# Machine-learning estimates for materials that may not exist (not simulated directly)

Compound  Symmetry  Functional  550 nm reflectance [%]
Nb-Zn compound NbZn  Cmcm  ML-r2SCAN meta-GGA  53.1